These calculated values have been blurred a little, so none is exact

formula, symmetry, system, method, remark, result
4H-SiC, P63mc, interstitial H next to interstitial H, approximate HSE06 hybrid DFT, -, binding energy E_b for H_i[+1] + H_i[+1] → (H_i–H_i)[+2] (isolated defects minus complex) -0.02 eV
aluminum nitride, -, (Sc_Al + Zr_Al) complex, approximate HSE06 hybrid DFT, -, binding energy E_b for neutral defects (isolated defects minus complex) 0.07 eV
BN, F-43m, Be on B's site next to C on B's site, approximate HSE06 hybrid DFT, -, binding energy E_b for Fermi energy at the conduction band edge (isolated defects minus complex) -0.24 eV
gallium nitride, -, (Mn_Ga + Si_Ga) complex, approximate HSE06 hybrid DFT, -, binding energy E_b for Mn_Ga[0] + Si_Ga[+1] → (Mn_Ga–Si_Ga)[+1] (isolated defects minus complex) 0.25 eV
silicon, -, substitutional gold atom neighboring a vanadium interstitial defect, approximate HSE06 hybrid DFT, -, binding energy E_b for Au_Si[0] + vanadium_i[+2] → (Au_Si–vanadium_i)[+2] (isolated defects minus complex) 1.34 eV
bixbyite indium oxide, "Ia-3, cubic", (Zr_In + V_O) complex, approximate HSE06 hybrid DFT, -, binding energy E_b for Zr_In[+1] + V_O[+1] → (Zr_In–V_O)[+2] (isolated defects minus complex) -0.47 eV
α-tin monoxide, "P4/nmm, tetragonal", (In_Sn + V_O) complex, approximate HSE06 hybrid DFT, -, binding energy E_b for neutral defects (isolated defects minus complex) 0.34 eV
zinc telluride, -, (V_Te + V_Zn) complex, approximate HSE06 hybrid DFT, v_Te can rearrange into a lower defect, binding energy E_b for V_Te[0] + V_Zn[-2] → (V_Te–V_Zn)[-2] (isolated defects minus complex) 0.34 eV
HZO, "Pc, monoclinic", "(Si_Hf + Ta_Hf) complex, chemically ordered alloy", approximate HSE06 hybrid DFT, -, binding energy E_b for Si_Hf[0] + Ta_Hf[+1] → (Si_Hf–Ta_Hf)[+1] (isolated defects minus complex) 0.34 eV
alpha-Al2O3, R-3c, Ge on Al's site next to Hf on Al's site, approximate HSE06 hybrid DFT, -, binding energy E_b for Ge_Al[-1] + Hf_Al[-1] → (Ge_Al–Hf_Al)[-2] (isolated defects minus complex) 1.77 eV
baddeleyite-type hafnium oxide, -, (Sn_Hf + Ta_Hf) complex, approximate HSE06 hybrid DFT, -, binding energy E_b for Sn_Hf[0] + Ta_Hf[+1] → (Sn_Hf–Ta_Hf)[+1] (isolated defects minus complex) 0.15 eV
IGZO, "P2/m, monoclinic", "(O_i + O_i) complex, chemically ordered alloy", approximate HSE06 hybrid DFT, -, binding energy E_b for neutral defects (isolated defects minus complex) -0.1 eV
C-type yttrium oxide, -, (N_O + V_O) complex, approximate HSE06 hybrid DFT, -, binding energy E_b for N_O[+2] + V_O[+2] → (N_O–V_O)[+4] (isolated defects minus complex) -0.67 eV
cadmium telluride, -, (As_Te + V_Cd) complex, approximate HSE06 hybrid DFT, As_Te–v_Cd(+2) can rearrange into a lower defect; As_Te–v_Cd can rearrange into a lower defect; the host may rearrange around As_Te(+1), binding energy E_b for As_Te[+1] + V_Cd[0] + h⁺ → (As_Te–V_Cd)[+2] (isolated defects minus complex) 1.55 eV
α-quartz SiO2, P3221, As on Si's site next to As on Si's site, approximate HSE06 hybrid DFT, the host may rearrange around As_Si–As_Si(-2), binding energy E_b for Fermi energy at the conduction band edge (isolated defects minus complex) 0.73 eV
C, Fd-3m, As on C's site next to Ge on C's site, approximate HSE06 hybrid DFT, -, binding energy E_b for As_C[+1] + Ge_C[0] → (As_C–Ge_C)[+1] (isolated defects minus complex) -1.94 eV
beta-gallium oxide, "C2/m, monoclinic", (S_O + V_Ga) complex, approximate HSE06 hybrid DFT, S_O–v_Ga(+5) may not be converged; S_O–v_Ga can rearrange into a lower defect; S_O(+4) may not be converged; the host may rearrange around S_O(+4); v_Ga(+2) can rearrange into a lower defect; the host may rearrange around v_Ga(+2); v_Ga can rearrange into a lower defect, binding energy E_b for Fermi level at the host's own trapped hole's level (isolated defects minus complex) 7.08 eV
zinc oxide, -, (Cl_O + In_Zn) complex, approximate HSE06 hybrid DFT, -, binding energy E_b for Cl_O[+1] + In_Zn[+1] → (Cl_O–In_Zn)[+2] (isolated defects minus complex) -0.8 eV
magnesium oxide, -, (Li_Mg + N_O) complex, approximate HSE06 hybrid DFT, -, binding energy E_b for Li_Mg[-1] + N_O[0] → (Li_Mg–N_O)[-1] (isolated defects minus complex) 0.06 eV
rhombohedral perovskite lanthanum aluminate, -, (N_O + N_O) complex, approximate HSE06 hybrid DFT, -, binding energy E_b for N_O[0] + N_O[+3] → (N_O–N_O)[+3] (isolated defects minus complex) 3.53 eV
zinc-blende GaAs, F-43m, Be on Ga's site next to Cu on Ga's site, approximate HSE06 hybrid DFT, -, binding energy E_b for Be_Ga[-1] + Cu_Ga[0] + h⁺ → (Be_Ga–Cu_Ga)[0] (isolated defects minus complex) -0.12 eV
hafnon (hafnium silicate), -, (La_Hf + N_O) complex, approximate HSE06 hybrid DFT, -, binding energy E_b for La_Hf[-1] + N_O[-1] → (La_Hf–N_O)[-2] (isolated defects minus complex) -0.36 eV
germanium, -, (V_Ge + V_Ge) complex, approximate HSE06 hybrid DFT, v_Ge–v_Ge(0) may not be converged, binding energy E_b for neutral defects (isolated defects minus complex) 1.48 eV
indium phosphide, -, (P_In + Se_P) complex, approximate HSE06 hybrid DFT, -, binding energy E_b for Fermi energy at mid-gap (isolated defects minus complex) 0.02 eV